## In0.6875Al0.3125As0.875P0.125/In0.4375Al0.3125Ga0.25As on InP(001)
ML-HSE06 + SOC results
remark: this method failed a lab check
CBO (In0.4375Al0.3125Ga0.25As relative to In0.6875Al0.3125As0.875P0.125): 0.01 eV

## interface of Hg0.5625Zn0.375Mg0.0625S0.625Se0.125O0.25 with Zn0.4375Cd0.3125Mg0.25S0.1875Se0.8125, pseudomorphic on GaAs0.625Sb0.375(110)
ML-HSE06 + SOC results
remark: this method failed a lab check
CBO (Zn0.4375Cd0.3125Mg0.25S0.1875Se0.8125 relative to Hg0.5625Zn0.375Mg0.0625S0.625Se0.125O0.25): 0.98 eV

## In0.6875Ga0.3125As0.5P0.5/In0.5Al0.5As0.75Sb0.25 on AlP0.3125Sb0.6875(001)
ML-HSE06 + SOC results
remark: this method failed a lab check
CBO (In0.5Al0.5As0.75Sb0.25 relative to In0.6875Ga0.3125As0.5P0.5): 0.44 eV

## interface of MgTe0.0625Se0.9375 with Mg0.3125Hg0.6875S, pseudomorphic on GaAs(001)
ML-HSE06 + SOC results
remark: this method failed a lab check
CBO (Hg0.6875Mg0.3125S relative to MgSe0.9375Te0.0625): -1.53 eV

## Al0.25Ga0.75As0.5625Sb0.4375/In0.625Ga0.375As on InP(001)
ML-HSE06 + SOC results
remark: this method failed a lab check
CBO (In0.625Ga0.375As relative to Al0.25Ga0.75As0.5625Sb0.4375): -0.72 eV

## AlAs/Zn0.9375Cd0.0625Te on InP(001)
ML-HSE06 + SOC results
remark: this method failed a lab check
CBO (Zn0.9375Cd0.0625Te relative to AlAs): 0.65 eV

## interface of GaSb with In0.375Al0.625As0.75P0.25, pseudomorphic on InP(001)
ML-HSE06 + SOC results
remark: this method failed a lab check
CBO (In0.375Al0.625As0.75P0.25 relative to GaSb): -0.11 eV

## interface of Ga0.5In0.5As with Al0.25In0.75P, pseudomorphic on In0.2Ga0.8As(001)
ML-HSE06 + SOC results
remark: this method failed a lab check
CBO (In0.75Al0.25P relative to In0.5Ga0.5As): 0.59 eV

## interface of AlSb0.875As0.125 with Al0.6875In0.3125Sb, pseudomorphic on GaSb(001)
ML-HSE06 + SOC results
remark: this method failed a lab check
CBO (In0.3125Al0.6875Sb relative to AlAs0.125Sb0.875): 0.04 eV

## In0.75Al0.25As/AlAs0.375Sb0.625 on InP(001)
ML-HSE06 + SOC results
remark: this method failed a lab check
CBO (AlAs0.375Sb0.625 relative to In0.75Al0.25As): 0.74 eV

## GaAs0.8125P0.1875/Al0.9375Ga0.0625As on AlP0.75Sb0.25(001)
ML-HSE06 + SOC results
remark: this method failed a lab check
CBO (Al0.9375Ga0.0625As relative to GaAs0.8125P0.1875): -0.04 eV

## interface of Al0.4375Ga0.5625As0.25Sb0.75 with Al0.9375In0.0625Sb, pseudomorphic on GaSb(001)
ML-HSE06 + SOC results
remark: this method failed a lab check
CBO (In0.0625Al0.9375Sb relative to Al0.4375Ga0.5625As0.25Sb0.75): 0.30 eV

## interface of In0.0625Al0.375Ga0.5625As with AlP0.0625As0.9375, pseudomorphic on In0.0625Ga0.9375As(001)
ML-HSE06 + SOC results
remark: this method failed a lab check
CBO (AlAs0.9375P0.0625 relative to In0.0625Al0.375Ga0.5625As): -0.16 eV

## interface of Cd0.4375Hg0.5625S with AlSb0.375As0.625, pseudomorphic on InP(001)
ML-HSE06 + SOC results
remark: this method failed a lab check
CBO (AlAs0.625Sb0.375 relative to Hg0.5625Cd0.4375S): 1.34 eV

## In0.4375Al0.5625As/AlAs0.8125Sb0.1875 on InP(001)
ML-HSE06 + SOC results
remark: this method failed a lab check
CBO (AlAs0.8125Sb0.1875 relative to In0.4375Al0.5625As): 0.07 eV

## AlAs0.0625P0.9375/In0.0625Al0.8125Ga0.125As on AlAs0.3125P0.6875(001)
ML-HSE06 + SOC results
remark: this method failed a lab check
CBO (In0.0625Al0.8125Ga0.125As relative to AlAs0.0625P0.9375): 0.28 eV

## interface of MgTe0.9375S0.0625 with MgTe, pseudomorphic on Zn0.5625Mg0.4375Te(001)
ML-HSE06 + SOC results
remark: this method failed a lab check
CBO (MgTe relative to MgS0.0625Te0.9375): 0.11 eV

## interface of Al0.8125In0.1875Sb with GaAs, pseudomorphic on GaAs(001)
ML-HSE06 + SOC results
remark: this method failed a lab check
CBO (GaAs relative to In0.1875Al0.8125Sb): 0.07 eV

## interface of In0.6875Al0.0625Ga0.25As with AlAs, pseudomorphic on GaP(001)
ML-HSE06 + SOC results
remark: this method failed a lab check
CBO (AlAs relative to In0.6875Al0.0625Ga0.25As): 0.24 eV

## interface of Cd0.5Mg0.5S0.9375Se0.0625 with Al0.75In0.25P, pseudomorphic on GaAs(001)
ML-HSE06 + SOC results
remark: this method failed a lab check
CBO (In0.25Al0.75P relative to Cd0.5Mg0.5S0.9375Se0.0625): 0.17 eV

## interface of Ge0.5625Si0.4375 with GaSb0.5As0.5, pseudomorphic on Sn(110)
ML-HSE06 + SOC results
remark: this method failed a lab check
CBO (GaAs0.5Sb0.5 relative to Si0.4375Ge0.5625): 0.34 eV

## interface of Ga0.4375In0.5625As with AlAs, pseudomorphic on GaAs(001)
ML-HSE06 + SOC results
remark: this method failed a lab check
CBO (AlAs relative to In0.5625Ga0.4375As): 0.53 eV

## InAs/Al0.0625Ga0.9375Sb on In0.6875Ga0.3125Sb(001)
ML-HSE06 + SOC results
remark: this method failed a lab check
CBO (Al0.0625Ga0.9375Sb relative to InAs): 0.73 eV

## interface of Ga0.25In0.75P with GaAs, pseudomorphic on GaAs(110)
ML-HSE06 + SOC results
remark: this method failed a lab check
CBO (GaAs relative to In0.75Ga0.25P): 0.00 eV